We used a machine-learned model to estimate what the named method would give for every value below; these are not calculations or measurements. Some random noise has been added.

Next is Se occupying one Si site at the boundary between Si(110) and a film of Hf5Ge3 (remark: an idealized interface), where surrogate r2SCAN meta-GGA puts the bulk-to-interface segregation energy at -2.7 eV.
For the ZrGa (relaxed from COD 1522708)/Si(110) interface with a substitutional Ga atom (remark: an idealized interface), the interface segregation energy (lowest-energy interface site minus semiconductor bulk site) at the surrogate r2SCAN meta-GGA level of theory is -0.9 eV.
For the Cl interstitial at the buried interface of Ca-covered Si(110) (remark: an idealized interface), the dopant segregation energy (positive if the dopant prefers the semiconductor interior to every interface site) at the surrogate r2SCAN meta-GGA level of theory is -6.12 eV.
In this work, the interfacial dopant segregation energy for interstitial Fe located at the Ge(001)/Mg boundary (remark: an idealized interface) at the surrogate r2SCAN meta-GGA level is -1.9 eV.
